Rough figures, taken from calculations and perturbed at random

Within approximate HSE06, the C$_{Si}$–Li$_{i}$ complex in low quartz (SiO$_{2}$) (remark: C_Si–Li_i can rearrange into a lower defect; the host may rearrange around Li_i(-1)) is found to have a binding energy of the complex for (C$_{Si}$–Li$_{i}$)′ formed from C$_{Si}^{×}$ + Li$_{i}$′ (energy released on pairing) of 1.79 eV.

Within approximate HSE06, the Ti$_{Zr}$–Va$_{O}$ complex in baddeleyite (ZrO$_{2}$) (remark: the host may rearrange around Ti_Zr(+2)) is found to have a binding energy of the complex for Fermi level at the host's own trapped hole's level (energy released on pairing) of 0.16 eV.